# Approximate values from a learned model for real and hypothetical materials (not first-principles results)

With ML-DFT-r2SCAN, we obtain for YNaTe$_4$O$_{10}$ (P4$_2$/nbc, no. 133) a r²SCAN bandgap excluding SOC of 3.75 eV.

With ML-DFT-r2SCAN, we obtain for YPO$_4$ (I4$_1$/amd, no. 141) a conduction-band polaron binding energy of 284 meV.

With ML-DFT-r2SCAN, we obtain for CrTlKO$_4$ (Cmcm, no. 63) an electron density-of-states effective mass of 4.3 m₀.

With ML-r²SCAN+U shifted to the HSE06 gap, we obtain for V$_2$MnBaRb$_2$O$_8$ (P$\bar{3}$m1, no. 164) a refractive index at a wavelength of 589 nm of 1.99.

With ML-DFT-r2SCAN, we obtain for Ca10Fe29H34 (P4/mmm) an energy change from FM to the most stable non-FM ordering of -3 meV per magnetic atom.

With ML-DFT-r2SCAN, we obtain for Mn$_3$GeSeTe$_3$ (Cm, no. 8) an elastic stiffness constant C$_{12}$ of 23 GPa.

With ML-DFT-r2SCAN, we obtain for ScAg2In (Fm-3m) a product of resistivity and mean free path of 15.0 ×10⁻¹⁶ Ω m².

With ML-DFT-r2SCAN, we obtain for B1 HoN a vibrational Helmholtz free energy at 200 K of 36.5 meV per atom.

With ML-DFT-r2SCAN, we obtain for Ca3ZrAl8 (C2) an abs. cross section per particle volume (small sphere in water, 400–700 nm) of 13.2 μm²/μm³.

With ML-r²SCAN+rVV10 and r²SCAN, we obtain for AuNaS (Cmcm, no. 63) a hole-polaron binding energy E$_b$ of 39 meV.

With ML-r²SCAN+rVV10, we obtain for Pb(001) on Sr2TiO4(001) (K2NiF4 structure) (remark: this method failed a lab check) a work of adhesion (capped at twice the metal surface energy) of 0.52 J/m².

Calculations on Pd$_7$IrZn$_4$Al$_2$Sr$_2$ (P1, no. 1) with ML-DFT-r2SCAN yield an E$_{coh}$ of 3.89 eV atom⁻¹.

Calculations on IrYSi$_5$ (P4/mmm, no. 123) with ML-DFT-r2SCAN yield a R at λ = 550 nm of 54.4 %.

Calculations on Pb$_2$Fe$_3$Zn$_7$F$_{24}$ (P$\bar{3}$1m, no. 162) (at 300 K) with ML-r²SCAN+U yield a lattice thermal conductivity κ$_L$ for 100 nm grains of 1.38 W/m·K.

Calculations on glassy antimony-tellurium-selenium (24 at.% Sb, 20 at.% Te and 56 at.% Se) with ML-r²SCAN+rVV10 (remark: a learned potential made the glass) yield a mean coordination of 2.4.

With ML-DFT-r2SCAN, we obtain for CrBi$_3$ (Pm$\bar{3}$n, no. 223) an interband contribution to ε$_2$ at 1.25 eV of 46.1.

With ML-r²SCAN+rVV10, we obtain for GaIn$_2$IrS$_6$ (P2$_1$/m, no. 11) (at 300 K) a phonon frequency below which 50% of the heat is carried of 40.2 cm^-1.

With ML-r²SCAN+rVV10, we obtain for Sc$_3$Sr$_3$Sb$_4$ (C2/m, no. 12) an interband contribution to ε$_2$ at 1.5 eV of 6.19.

Calculations on Ni on Cd's site in Mg2Cd3Se5 (I-4m2) with ML-DFT-HSE06 (remark: further charges may be stable) yield a donor level (+1/0) below E$_c$ of 2.06 eV.

With ML-DFT-r2SCAN, we obtain for Sc$_4$P$_3$Te (P6$_3$/mmc, no. 194) a (ρλ)_max (worst transport axis) of 269 ×10⁻¹⁶ Ω m².

With ML-r²SCAN+U, we obtain for Pb$_2$Si$_2$O$_5$ (Pnma, no. 62) an electron density-of-states effective mass of 0.96 m₀.

Calculations on C$_{12}$H$_{17}$BO$_5$As (P$\bar{1}$, no. 2) with ML-r²SCAN+rVV10 yield a valence-band density-of-states effective mass of 8.5 m₀.

Calculations on BaCaSe2 (P63/mmc) with ML-r²SCAN+rVV10 shifted to the HSE06 gap yield a n$_o$(589 nm) of 2.37.

With ML-r²SCAN+U shifted to the HSE06 gap, we obtain for VNbMgO$_6$ (Cm, no. 8) a theoretical maximum power conversion efficiency of a 0.5 μm thick solar cell from direct absorption of 0.0 %.